{"formula": "glassy Sb30Ga35Te35", "xc": "ML-r²SCAN+rVV10", "remark": "a learned potential made the glass", "density [g cm⁻³]": 5.7}
{"formula": "amorphous In2O3/monolayer MoSe2", "xc": "ML-r²SCAN with hybrid band edges", "remark": "a learned potential made the glass; this method failed a lab check", "conduction band offset ΔEc (positive if lower in MoSe2) [eV]": -1.4}
{"formula": "monoclinic AgMo2(PO4)3", "sg": "C2", "xc": "ML-r²SCAN+U and HSE06", "static εr": 10}
{"formula": "monoclinic sodium molybdate (Na2MoO4)", "sg": "C2/m", "xc": "ML-HSE06", "static εr": 6.1}
{"formula": "monoclinic Y8NiAl2", "sg": "C2/m", "xc": "ML-r²SCAN", "estimated band gap [eV]": 0.0}
{"formula": "Ru3Ta deposited on amorphous Al2O3, with 2 interfacial O atoms per nm²", "xc": "ML-r²SCAN", "remark": "a learned potential made the glass", "unrelaxed work of adhesion [J/m^2]": 2.1}
{"formula": "crystalline RuC on amorphous ZrO2", "xc": "ML-r²SCAN", "remark": "a learned potential made the glass", "unrelaxed work of adhesion [J/m^2]": 2.0}
{"formula": "tetragonal MgMn5S8", "sg": "I-4m2", "xc": "ML-r²SCAN", "plasma frequency [eV]": 1.6}
{"formula": "ZrSi2/InGaAs2(110) interface", "xc": "ML-r²SCAN", "interface energy [J/m^2]": 0.4}
{"formula": "tetragonal Lu2GeTe4", "sg": "P-4m2", "xc": "ML-r²SCAN+rVV10", "estimated band gap [eV]": 0.1}
{"formula": "glassy 43HfO2–26TiO2–16ZrO2–15BaO (mol%)", "xc": "ML-r²SCAN with HSE06's shift", "remark": "a learned potential made the glass; this method failed a lab check", "estimated Tauc band gap [eV]": 4.5}
{"formula": "monoclinic La5Hf2O12", "sg": "C2/m", "xc": "ML-PBEsol+U", "remark": "without LO-TO splitting", "highest-frequency Γ mode without LO–TO splitting [cm-1]": 611}
{"formula": "cubic BaO(100)/hexagonal PbI2(0001) [4H polytype] interface", "xc": "ML-r²SCAN+rVV10 with HSE06 band edges", "valence band offset ΔEv (positive if lower in PbI2) [eV]": 1.8}
{"formula": "Tc in Cu at 450 K", "xc": "ML-r²SCAN", "grain boundary segregation free energy [eV]": -0.3}
{"formula": "tetragonal zinc fluoride (ZnF2)", "sg": "P4_2/mnm", "case": "(100) surface, from the bulk band edges", "xc": "ML-HSE06", "VBM depth below vacuum [eV]": 10.4}
{"formula": "orthorhombic BaZn(TeO3)Cl2", "sg": "Pnma", "xc": "ML-r²SCAN", "effective mass (holes) [m₀]": 7}